Surrogate-model predictions

We ran ML-estimated HSE06 on Si occupying one Ga site and interstitial Fe side by side in beta-Ga2O3 in C2/m and found that its fixed-charge binding energy (q = +2) is -0.51 eV.

We ran ML-estimated r2SCAN on diffusing Lu interstitials in charge state +3 in YOF in R-3m (rhombohedral) and found that its hopping barrier for long-range diffusion is 2.13 eV.

We ran ML-predicted HSE06 on a single P atom replacing In directly beside Li at a site normally held by In in zinc-blende InP and found that its binding energy at E_F = the conduction band's bottom is 0.62 eV.

We ran estimated HSE06 on substitutional P on the B site next to C at a site normally held by B in cubic BAs in F-43m and found that its binding energy evaluated at mid-gap is 0.13 eV.

We ran ML-predicted HSE06 on a complex of a single Ga atom replacing Al and a single La atom replacing Al at nearest-neighbour separation in alpha-Al2O3 (remark: shallow levels aren't counted) and found that its transition level above valence band (+1/0) is 0.87 eV.

We ran ML-predicted HSE06 on interstitial Cu next to interstitial F in 4H-SiC (remark: shallow levels aren't counted) and found that its transition level for +2/0 relative to the VBM is 0.52 eV.

When Mg substituting for Si paired with S substituting for Si in c-Si is calculated with ML-predicted HSE06, the fixed-charge binding energy (q = 0) is 2.73 eV.

When the first-neighbour pair formed by the Ni_i defect and the Zr_Hf substitutional defect in polar orthorhombic HfO2 is calculated with estimated HSE06 (remark: shallow levels aren't counted), the transition level above valence band (-1/-2) is 5.36 eV.

We ran ML-estimated HSE06 on the H_i defect next to Br occupying one N site in h-BN in P63/mmc and found that its binding energy (positive if they attract) (Br_N(+2) + H_i(-1) → Br_N–H_i(+1)) is 3.82 eV.

We ran ML-predicted HSE06 on lithium replacing a gallium atom next to rhenium on the gallium site in wurtzite GaN and found that its binding energy for E_F pinned at mid-gap is 2.17 eV.

We ran surrogate HSE06 on Sc on In's site next to interstitial Mn in InGaZnO4 in P2/m (an ordered alloy) and found that its complex binding energy for total charge +4 is 0.2 eV.

We ran ML-estimated HSE06 on a complex of Ag substituting for Zn and an extra, interstitial Cr atom in wurtzite ZnO and found that its binding energy (positive if they attract) (Ag_Zn(0) + Cr_i(+3) → Ag_Zn–Cr_i(+3)) is 0.92 eV.

We ran ML-HSE06 on the 1NN complex of La substituting for Ti with the Si-on-Ti substitution in rutile TiO2 and found that its binding energy evaluated at the host's own trapped hole's level is 0.46 eV.

We ran ML-predicted HSE06 on a complex of Zr replacing a Si atom and interstitial Ni in orthorhombic Si2N2O and found that its energy gain upon Zr_Si(0) + Ni_i(+2) → Zr_Si–Ni_i(+2) is 0.35 eV.

We ran ML-estimated HSE06 on the F_S-H_i pair in bulk 2H-WS2 and found that its binding energy (positive if they attract) (F_S(+1) + H_i(+1) → F_S–H_i(+2)) is -0.02 eV.

When a nearest-neighbor pair of Hf in place of one Si atom and Fe replacing a Si atom in alpha-quartz SiO2 in P3221 is calculated with surrogate HSE06, the fixed-charge binding energy for Fe_Si(-1) + Hf_Si(0) → Fe_Si–Hf_Si(-1) is -0.01 eV.

When Be on Si's site next to Si on N's site in β-Si3N4 in P63/m is calculated with estimated HSE06 (remark: shallow levels aren't counted), the ε(+1/0) measured down from the conduction band edge is 3.25 eV.

We ran surrogate r2SCAN on iron migration by the interstitial mechanism in MgO in Fm-3m (rock-salt, charge +1) and found that its migration barrier is 0.27 eV.

We ran ML-HSE06 on Al at a site normally held by Hf as a nearest neighbour of one Be atom in place of a host Hf atom in HfSiO4 in I41/amd and found that its reaction energy gain for Al_Hf(+1) + Be_Hf(+1) → Al_Hf–Be_Hf(+2) is 0.91 eV.

We ran ML-estimated r2SCAN on Hf migration by the interstitial mechanism in WSe2 in P63/mmc (bulk 2H, charge +2) and found that its long-range migration barrier is 1.7 eV.

We ran estimated HSE06 on As on O's site next to La on Sn's site in rutile SnO2 and found that its binding energy (Fermi level at mid-gap) is 2.1 eV.

When indium on the molybdenum site paired with rhenium at a molybdenum site in bulk 2H-MoS2 is calculated with ML-HSE06, the binding energy of the complex formed via In_Mo(-2) + Re_Mo(+1) → In_Mo–Re_Mo(-1) is 0.86 eV.

We ran ML-estimated HSE06 on Li on the Hf site beside Ca replacing a Hf atom in Hf0.5Zr0.5O2 in hafnia's polar orthorhombic form, with Hf and Zr in alternate (001) planes (remark: shallow levels aren't counted) and found that its transition level above valence band (0/-1) is 1.12 eV.

We ran ML-estimated HSE06 on one Mo atom in place of a host Ca atom paired with the Ca vacancy at nearest-neighbour distance in CaF2 in Fm-3m (remark: shallow levels aren't counted) and found that its transition level above valence band (+1/0) is 1.12 eV.

We ran surrogate HSE06 on a nearest-neighbor pair of a Mn_i interstitial and Sn on the La site in hexagonal La2O3 (remark: shallow levels aren't counted) and found that its ε(+2/0) above the valence band maximum is 3.37 eV.

When W on Ga moving with a neighbouring V_Ga in the -2 charge state in zinc-blende GaSb is calculated with surrogate r2SCAN, the migration barrier is 2 eV.

When vacancy-mediated Cu_C (V_C partner) in rock-salt TiC is calculated with surrogate r2SCAN, the migration barrier is 4.36 eV.

We ran ML-HSE06 on a nearest-neighbor pair of substitutional titanium on the indium sublattice and beryllium on the indium site in bixbyite In2O3 and found that its binding energy, neutral complex from neutral partners is 1.94 eV.

We ran ML-estimated HSE06 on the Co_i defect as a nearest neighbour of one La atom in place of a host Zr atom in zircon, ZrSiO4 (remark: shallow levels aren't counted) and found that its ε(0/-1) above the valence band maximum is 5.63 eV.

When the Mo_Al-Na_Al pair in wurtzite AlN is calculated with estimated HSE06, the binding energy (positive if they attract) (Mo_Al(0) + Na_Al(-2) → Mo_Al–Na_Al(-2)) is 0.29 eV.

When carbon in place of one gallium atom paired with sodium on the gallium site in zinc-blende GaP in F-43m is calculated with ML-predicted HSE06 (remark: shallow levels aren't counted), the transition level above valence band (0/-1) is 0.44 eV.

When the Li_i defect adjacent to one K atom in an interstitial position in germanium is calculated with surrogate HSE06, the binding energy when E_F lies at the valence band's top is -0.16 eV.